Neural-network predictions for materials that may not exist

ZrMn2Ni9 [P4/mmm] was studied in ML-r2SCAN, where its RMS Fermi velocity equals 3.23 ×10⁵ m/s.
Within ML-r2SCAN, Pd6IrScMg17 [I4/mmm, No. 139] is found to have an RMS Fermi velocity of 5.89 ×10⁵ m/s.
Within ML-r2SCAN, ZrLa [R3m, No. 160] is found to have an RMS Fermi velocity of 3.10 ×10⁵ m/s.
Within ML-r2SCAN, W3Zr2Si4 [P2_1/c, No. 14] is found to have an RMS Fermi velocity of 3.53 ×10⁵ m/s.